Machine-learning estimates, not calculations

| crystal | theory | remark | result |
|---|---|---|---|
| cubic Sc3InN(100)/cubic SrTl(100) interface | estimated r2SCAN+rVV10 | - | work of separation (WoS) 1.88 J m⁻² |
| P63/mmc La(0001) on P63/mmc Zr2InN(10-10) | estimated r2SCAN+rVV10 | - | work of separation (WoS) 1.74 J m⁻² |
| cuprite Cu2O(111)/orthorhombic GeF2(101) interface | estimated r2SCAN+rVV10 | - | work of separation (WoS) 0.77 J m⁻² |
| Pnma BaBr2(001) on P-3m1 HfS2(0001) | estimated r2SCAN+rVV10 | - | work of separation (WoS) 0.26 J m⁻² |
| B2 TlCl(110)/tetragonal Si3Ge(112) [diamond structure (110)] interface | estimated r2SCAN+rVV10 | - | work of separation (WoS) 0.76 J m⁻² |
| tetragonal ZrS(001)/NaCl-type GdSb(100) interface | estimated r2SCAN+rVV10 | - | work of separation (WoS) 1.25 J m⁻² |
| Ca(111) on Sr-ended SrHfO3(010) (orthorhombic perovskite structure) | estimated r2SCAN+rVV10 | this method failed a lab check: a work of adhesion's change between two substrates | interfacial cleavage energy 1.01 J m⁻² |
| P63/mmc Ti2AlC(0001) on P21/c Co2Al9(001) | estimated r2SCAN+rVV10 | - | work of separation (WoS) 4.01 J m⁻² |
| P63/mmc MnBi(10-10) on Fm-3m Co(100) | estimated r2SCAN+rVV10 | - | work of separation (WoS) 2.6 J m⁻² |
| lithiophosphate-type Li3PO4(110)–Ir(111) interface | estimated r2SCAN+rVV10 | this method failed a lab check: a work of adhesion's change between two substrates | interfacial cleavage energy 0.71 J m⁻² |
| rhombohedral Ni3Se2(10-11)/cubic RuTe2(100) interface | estimated r2SCAN+rVV10 | this method failed a lab check: work of separation | work of separation (WoS) 0.7 J m⁻² |
| P63/m Nb3S4(11-20) on Pnma ZrGe(010) | estimated r2SCAN+rVV10 | - | work of separation (WoS) 1.47 J m⁻² |
| Fddd TiSi2(010) on C2/c Pd5B2(100) | estimated r2SCAN+rVV10 | - | work of separation (WoS) 3.39 J m⁻² |
| B2 YbIn(110)/hexagonal Dy(10-11) interface | estimated r2SCAN+rVV10 | - | work of separation (WoS) 1.87 J m⁻² |
| rhombohedral Ti8C5(0001)/hexagonal YGa2(10-11) interface | estimated r2SCAN+rVV10 | - | work of separation (WoS) 3.18 J m⁻² |
| orthorhombic K2Se3(110)/orthorhombic Bi2O2S(110) interface | estimated r2SCAN+rVV10 | - | work of separation (WoS) 0.46 J m⁻² |
| cubic ScAl3(110)/rhombohedral PdCoO2(01-15) interface | estimated r2SCAN+rVV10 | - | work of separation (WoS) 3.64 J m⁻² |
| Fe(110) on Sr-ended SrHfO3(010) (orthorhombic perovskite structure) | estimated r2SCAN+rVV10 | this method failed a lab check: a work of adhesion's change between two substrates | interfacial cleavage energy 1.45 J m⁻² |
| Pm-3m SrHg(100) on I4/mmm Gd2BiO2(001) | estimated r2SCAN+rVV10 | - | work of separation (WoS) 2.56 J m⁻² |
| CsCl-type YAg(110)/orthorhombic CdP2(010) interface | estimated r2SCAN+rVV10 | this method failed a lab check: work of separation | work of separation (WoS) 1.71 J m⁻² |
| trigonal Ta2C(0001)/hexagonal LaSeF(0001) interface | estimated r2SCAN+rVV10 | this method failed a lab check: work of separation | work of separation (WoS) 1.16 J m⁻² |
| orthorhombic LaRh(010)/tetragonal TaRu(101) interface | estimated r2SCAN+rVV10 | - | work of separation (WoS) 2.91 J m⁻² |
| orthorhombic NiGe(001)/cubic HfW2(100) interface | estimated r2SCAN+rVV10 | - | work of separation (WoS) 4.56 J m⁻² |
| Pm-3m LaZn(110) on Immm Nb3B4(001) | estimated r2SCAN+rVV10 | - | work of separation (WoS) 3.25 J m⁻² |